Properties predicted by machine learning for materials that may not exist (not calculations):

We ran ML-HSE on Tl2LiVO4 in Cmc21 and found that its ion-clamped dielectric constant is 4.4.
When Pd$_2$Ag$_6$Th$_2$Sr$_3$Se$_{10}$ in No. 164 is calculated with ML-HSE, the ion-clamped dielectric constant is 7.7.
When RbZnInTe2S in Pca21 is calculated with ML-r²SCAN, the r2SCAN-calculated ε$_{inf}$ is 5.7.
We ran ML-r²SCANh on TiAlCdLaO$_6$ in No. 7 and found that its ion-clamped dielectric constant is 4.8.
We ran ML-HSE on ordered Ba$_{0.5}$Ca$_{0.5}$O in No. 152 and found that its ion-clamped dielectric constant is 3.3.
When RaCa2As2 in Pnma is calculated with ML-r²SCAN and r²SCAN+rVV10, the ion-clamped dielectric constant is 7.1.
When TaNi$_2$Cu$_3$O$_6$ in No. 12 is calculated with ML-HSE, the ion-clamped dielectric constant is 5.3.
When Na$_2$ZrO$_6$H$_6$ in No. 147 is calculated with ML-r²SCAN, the r2SCAN-calculated ε$_{inf}$ is 2.6.
When SrKO$_2$ in No. 166 is calculated with ML-HSE, the ion-clamped dielectric constant is 2.8.
We ran ML-HSE on Be$_4$Ge$_2$Se$_5$S$_{10}$ in No. 12 and found that its ion-clamped dielectric constant is 5.7.
When Mn$_4$AsCl$_5$ in No. 51 is calculated with ML-r²SCANh, the ion-clamped dielectric constant is 4.1.
When Mg$_3$Ca$_2$BaS$_6$O$_{24}$ in No. 174 is calculated with ML-HSE, the ion-clamped dielectric constant is 2.4.
When hafnium oxynitrate in No. 62 is calculated with ML-r²SCAN, the r2SCAN-calculated ε$_{inf}$ is 2.7.
When Cs$_2$Ca$_2$S$_3$O$_{12}$ in No. 198 is calculated with ML-r²SCAN, the r2SCAN-calculated ε$_{inf}$ is 2.4.
When Li5InSe4 in P21/m is calculated with ML-r²SCAN, the r2SCAN-calculated ε$_{inf}$ is 4.8.
We ran ML-r²SCAN on Hg$_6$Ge$_2$O$_7$ in No. 12 and found that its ion-clamped dielectric constant is 5.6.
We ran ML-HSE06, on the structure from r²SCAN+U on FeTl$_4$Si$_2$O$_7$ in No. 9 and found that its ion-clamped dielectric constant is 4.2.
We ran ML-HSE on OsCa$_2$Na$_3$O$_6$ in No. 12 and found that its ion-clamped dielectric constant is 3.6.
When TiLiCs$_2$Sb$_2$ in No. 72 is calculated with ML-r²SCAN, the r2SCAN-calculated ε$_{inf}$ is 6.9.
When AgBaAs in No. 194 is calculated with ML-r²SCAN and r²SCAN+rVV10, the ion-clamped dielectric constant is 13.
When K2PbCu(ScO2)6 in Fm-3 is calculated with ML-r²SCAN+U and HSE06, the ion-clamped dielectric constant is 4.2.
We ran ML-HSE on HfMgSb$_2$O$_8$ in No. 71 and found that its ion-clamped dielectric constant is 3.7.
When Ga$_2$TlAl$_4$N$_7$ in No. 36 is calculated with ML-HSE, the ion-clamped dielectric constant is 5.1.
We ran ML-r²SCAN on HfOSe in No. 59 and found that its ion-clamped dielectric constant is 6.2.
When Cd$_2$Mg$_4$Ca$_3$As$_6$ in No. 44 is calculated with ML-r²SCAN, the ion-clamped dielectric constant is 9.
When Mg4Ti4Ge9Pb3O36 in R3 is calculated with ML-HSE, the ion-clamped dielectric constant is 4.2.
When CoCaP$_2$O$_7$ in No. 2 is calculated with ML-r²SCAN and HSE06, the ion-clamped dielectric constant is 2.8.
When Ag2ZnO(P2O7) in P1 is calculated with ML-HSE, the ion-clamped dielectric constant is 4.2.
We ran ML-r²SCANh on Zr$_2$Sr$_3$O$_7$ in No. 139 and found that its ion-clamped dielectric constant is 3.8.
We ran ML-r²SCAN on Sr$_2$BaGe$_3$O$_9$ in No. 2 and found that its r2SCAN-calculated ε$_{inf}$ is 3.1.
We ran ML-r²SCAN on Ti$_4$CrO$_{11}$ in No. 11 and found that its r2SCAN-calculated ε$_{inf}$ is 6.2.
We ran ML-HSE on NiRe$_2$O$_{10}$P$_2$ in No. 1 and found that its ion-clamped dielectric constant is 5.8.